| Formula | Symmetry | System | Theory | Remark | Result |
|---|---|---|---|---|---|
| hexagonal MoC (10-10)/hexagonal CdSe (10-10) interface, lattice match 4 | - | - | ML-r2SCAN+rVV10 | this method failed a lab check | work of separation W_sep 0.91 J/m2 |
| Sn (100)–GeS monolayer interface | - | - | ML-r2SCAN+rVV10 with HSE06 band edges | this method failed a lab check | electron Schottky barrier 1.02 eV |
| BaCu₁₀I₇ | Pnma, no. 62 | - | ML-DFT-r2SCAN | - | intrinsic resistivity at 300 K 94 micro-ohm cm |
| Ba₃Ta₃Te₉Mo₁₃I₂ | P4mm, no. 99 | - | ML-DFT-r2SCAN | - | estimated E_gap 0.00 eV |
| NaZn₂ (110) | Fd-3m, no. 227 | - | ML-DFT-r2SCAN | - | electron work function 3.46 eV |
| tetragonal Sn (100)/hexagonal K₃P (0001) interface, lattice match 2 | - | - | ML-r2SCAN+rVV10 | this method failed a lab check | work of separation W_sep 0.70 J/m2 |
| Y₁₁Au₄In₉ | Cmmm, no. 65 | - | ML-DFT-r2SCAN | - | bulk modulus K 71 GPa |
| ScCo contact to CdS (000-1) | - | - | ML-DFT-r2SCAN | - | γ_int -1.02 J/m2 |
| Ni₃Bi₂C₆O₂₁ | P4₂/m, no. 84 | - | ML-r2SCAN+U and HSE06 | - | high-frequency relative permittivity 4.48 |
| lanthanum zirconate | C2/m, no. 12 | Zr-site Fe | ML-r2SCAN with HSE06 band edges | further charges may be stable | charge-state transition level (0/−) referenced to the VBM 2.27 eV |
| GdMoO4F | P21/c | at 300 K | ML-DFT-r2SCAN | - | lattice thermal conductivity κ_l in the absence of isotopic disorder 1.99 W/(m K) |
| K₂LiPO₄ (001) | Fddd, no. 70 | from the bulk band edges | ML-r2SCAN+U | - | ionization energy 5.16 eV |
| monolayer GeSe on NbN(100) | - | - | ML-r2SCAN+rVV10 with HSE06 band edges | this method failed a lab check | electron Schottky barrier 0.46 eV |
| Li₂C₆H₂O₄·2H₂O | C2/m, no. 12 | - | ML-DFT-r2SCAN | - | ΔH_f -0.89 eV per atom |
| BaHfNi | P4/nmm, no. 129 | - | ML-DFT-r2SCAN | - | plasma energy ħω_p 3.29 eV |
| La5Zn8In3Au3 | R-3m | - | ML-DFT-r2SCAN | - | plasma energy ħω_p 2.91 eV |